Formula; Symmetry; Case; Theory; Specific surface energy [J m⁻²]
Sr8V6O19; Pmmm, orthorhombic; (110) facet; ML-DFT-r2SCAN; 1.11
Ti5Pb2B; I4/mcm, tetragonal; (210) facet; ML-DFT-r2SCAN; 1.43
Sc6Sn2C; Fm-3m, cubic; (110) facet; ML-DFT-r2SCAN; 1.34
Fe15Ni17; R-3m, rhombohedral; (11-20) facet; ML-DFT-PBEsol; 2.64